Surrogate-model predictions for materials that may not exist (not simulated directly).

MgNiGeO₄ (space group #63) | ML-r²SCAN+U | hole effective mass m_h*: 2.51 m₀
In₃Al₂Sb₅ (space group #119) | ML-r²SCAN+rVV10 | formation energy: -0.20 eV/atom
Sr₃Zn₉In₅Sn₂Pd₂ (space group #107) | ML-r2SCAN | predicted band-gap energy: 0.00 eV
Bi₆P₈S₅O₁₈ (space group #9) | ML-r²SCAN+rVV10 (remark: without LO-TO splitting) | highest Γ-point phonon frequency: 1188 1/cm
SrIn₂Ge (space group #123) | ML-revTPSS | formation energy: -0.32 eV/atom
a-Al₂O₃ with a crystalline Mg₃Mo overlayer | ML-r2SCAN (remark: a learned potential made the glass) | unrelaxed work of separation: 2.23 J/m^2
FeNb₆Sc₅ (space group #71) | ML-r2SCAN | formation energy: 0.09 eV/atom
Nb3V6In3FeSn2 (space group P321) | ML-r2SCAN | predicted band-gap energy: 0.00 eV
BaGa2Ti2O8 (space group P-3), (0001) surface | ML-r2SCAN | VBM depth below vacuum: 5.58 eV
Ca₂SiSe₄ (110) (space group #198) | ML-r²SCAN+rVV10 | VBM depth below vacuum: 5.60 eV
EuBr₂·6H₂O (space group #150) | ML-HSE06+D3 | predicted band-gap energy: 2.66 eV
β-(AlₓGa₁₋ₓ)₂O₃ (x = 0.75)–β-Ga₂O₃ heterointerface on β-Al₁.₂₅In₀.₂₅Ga₀.₅O₃(010) | an ML model of a dielectric-dependent hybrid + SOC (remark: this method failed a lab check) | valence band step from β-Ga₂O₃ to β-Al₁.₅Ga₀.₅O₃: -0.14 eV
β-(InₓGa₁₋ₓ)₂O₃ (x = 0.25)–β-Al₀.₂₅In₀.₂₅Ga₁.₅O₃ heterointerface on β-Ga₂O₃(001) | an ML model of a dielectric-dependent hybrid + SOC (remark: this method failed a lab check) | conduction band step from β-In₀.₅Ga₁.₅O₃ to β-Al₀.₂₅In₀.₂₅Ga₁.₅O₃: 0.35 eV
BaSi₄B₂C₈ (space group #62), C vacancy | ML-r²SCAN with HSE06 band edges (remark: further charges may be stable) | ε(+1/0) − E_v: 1.02 eV
CaGeSe₂ (space group #26), Ca antisite on the Ge site | ML-r²SCAN+rVV10 with HSE06 band edges (remark: further charges may be stable) | ε(+1/0) − E_v: 0.01 eV
Th₃Mo₂Ru₅ (space group #2) | ML-r2SCAN | predicted band-gap energy: 0.00 eV
LaCd(111)/BaAl₂O₄(0001) interface | ML-r²SCAN+rVV10 (remark: this method failed a lab check) | ideal work of separation: 2.05 J/m^2
Rb₂Mg₂Zr₂Sn₄Se₁₁ (space group #14) | ML-r2SCAN (remark: without LO-TO splitting) | highest Γ-point phonon frequency: 270 1/cm
Al₀.₈₁₂₅Ga₀.₁₈₇₅As₀.₁₂₅Sb₀.₈₇₅–In₀.₁₈₇₅Ga₀.₈₁₂₅As₀.₅₆₂₅Sb₀.₄₃₇₅ heterointerface on MgS(110) | ML-HSE06 + SOC (remark: this method failed a lab check) | conduction band step from Al₀.₈₁₂₅Ga₀.₁₈₇₅As₀.₁₂₅Sb₀.₈₇₅ to In₀.₁₈₇₅Ga₀.₈₁₂₅As₀.₅₆₂₅Sb₀.₄₃₇₅: 0.04 eV
Ba8CoTi3Si8O32 (space group P4) | ML-r²SCAN+U and HSE06 | static dielectric constant ε_0: 11.9
Rb₅SnP₃ (space group #62) | ML-r2SCAN | ε_∞ (r2SCAN): 5.44
CdGa₂Cl₈ (space group #12) | ML-r²SCAN+rVV10 | compression modulus: 12.6 GPa
NiFeAs4O8 (space group P-4b2) | ML-r²SCAN+U | predicted band-gap energy: 2.25 eV
Cu₂ZrPt₃ (space group #1) | ML-r2SCAN | predicted band-gap energy: 0.00 eV
Cs₆ZnBr₆Cl₂ (410) (space group #225) | ML-r²SCAN+rVV10 | surface energy σ: 0.20 J/m^2
amorphous SiO₂/HfO₂ gate stack with 50% Lu–50% Nb oxide dipole layer | ML-r2SCAN (remark: a learned potential made the glass; this method failed a lab check; the HfO2 is largely crystalline) | gate threshold voltage shift: -0.066 V
amorphous Mg93La7 oxynitride with 15% N | ML-r2SCAN (remark: a learned potential made the glass) | predicted E_g (with band tails): 2.36 eV
KLi₂PO₄ (space group #33) | ML-r2SCAN | static dielectric constant ε_0: 6.49
C₁₂H₁₄AgN₃O₃S (010) (space group #7) | ML-r2SCAN | surface energy σ: 0.12 J/m^2
amorphous As46Ge18Te36 | ML-r²SCAN+D3 (remark: a learned potential made the glass) | E_form: 0.10 eV/atom
Mn2ZnAs2 (space group P42/nmc), (001) surface | ML-r2SCAN | VBM depth below vacuum: 4.74 eV
ScSi2O6 (space group P-1) | ML-r2SCAN | shear modulus μ: 40.5 GPa